Within ML-r2SCAN + SOC, In2SrAs2 (P2/m, monoclinic) is found to have a SOC-induced conduction-band spin splitting of 0 meV.
PdMnLaSi2 (I-4m2, tetragonal) was studied in ML-r2SCAN meta-GGA, where its atomisation energy per atom equals 4.9 eV/atom.
Within ML-r2SCAN meta-GGA, Rh2In3Zn3Ti12Ta12 (P4/mmm, tetragonal) is found to have a real relative permittivity (n² − k²) at 633 nm of -3.
TiAg2Pd2 (C2/m) was studied in ML-r2SCAN meta-GGA, where its atomisation energy per atom equals 4.0 eV/atom.
Within ML-DFT (PBEsol), Zr11Np3N15 (P3) is found to have a magnitude of the spin polarisation of the Fermi-level density of states of 2 %.
Within ML-r2SCAN meta-GGA, Nb3TaY4Ca8N16 (P-1, triclinic) (temp. 300 K) is found to have a Cv-weighted anharmonic phonon linewidth as % of frequency of 2.8.
Y12In15GeRh5 (C2/m, monoclinic) was studied in ML-r2SCAN meta-GGA, where its interband contribution to ε2 at 0.75 eV equals 41.
Within ML-r2SCAN meta-GGA, GaRu2As2 (I4/mmm, tetragonal) is found to have a bandwidth of hyperbolic dispersion of 0.00 eV.
SnSr4I4 (C2/m, monoclinic) was studied in ML-r2SCAN+rVV10 shifted to the HSE06 gap, where its estimated offset of the absorption onset above the band gap equals 0.13 eV.
Within ML-r2SCAN+U and HSE06, MnTeSnO6 (P42nm, tetragonal) is found to have a longitudinal piezoelectric g constant maximised over direction of 6 mV m/N.
Within ML-r2SCAN+rVV10 with HSE06 band edges, the monoclinic ZnSiO3(110)/SrNb2Se4(010) [Pbcm] interface is found to have a conduction band offset of ZnSiO3 with respect to SrNb2Se4 of 0.0 eV.
Within ML-r2SCAN meta-GGA, GaRuRhZr (I-4m2, tetragonal) is found to have a longitudinal speed of sound of 5.7 km s⁻¹.
In2RhMg4 (Cmmm, orthorhombic) was studied in ML-r2SCAN meta-GGA, where its interband contribution to ε2 at 1.25 eV equals 25.
Ru2BeBa3O9 (P-3m1, trigonal) was studied in ML-r2SCAN meta-GGA, where its mean-field critical temperature equals 479 K.
Within ML-r2SCAN+U, inverse spinel Co2MgO4 (Imma, orthorhombic) is found to have a density-of-states mass md* for holes of 7 m_e.
Within ML-r2SCAN+rVV10, CrMnCe2Cs4Se8 (R3m, rhombohedral) is found to have an electron mass parallel to the c-axis of 10 m_e.
Within ML-r2SCAN meta-GGA, Fe2CaN2 (I4/mmm, tetragonal) is found to have a best-axis ρλ of 85 ×10⁻¹⁶ Ω m².
AlVO4 (P21/c, monoclinic) was studied in ML-r2SCAN meta-GGA, where its ferromagnetic stabilization energy relative to the lowest competing magnetic order equals -2 meV per magnetic atom.
Sr2EuV2O8 (R-3m) was studied in ML-r2SCAN shifted to the HSE06 gap, where its absorption threshold for vertical transitions at α = 1 μm⁻¹ equals 1.7 eV.
Ru6Sc5Ge (Cmmm, orthorhombic) was studied in ML-r2SCAN meta-GGA, where its interband contribution to ε2 at 1 eV equals 22.
Within ML-r2SCAN meta-GGA, Y8Eu3Sr9Ge12 (P63/mcm, hexagonal) is found to have a cohesive energy Ec including the spin-orbit interaction of 4.0 eV/atom.
I-42m Cu2CdSnTe4(101) on P63mc ZnO(10-10) was studied in ML-r2SCAN+rVV10 with HSE06 band edges, where its conduction band offset of Cu2CdSnTe4 with respect to ZnO equals -0.1 eV.
Within ML-HSE06 + SOC, In0.75Al0.25As/Zn0.5Mg0.5Te on InAs(001) is found to have an estimated Eg(In0.75Al0.25As) of 0.7 eV.
Within ML-r2SCAN meta-GGA, SnNbZr2 (P4/mmm, tetragonal) is found to have a B/G ratio of 2.4.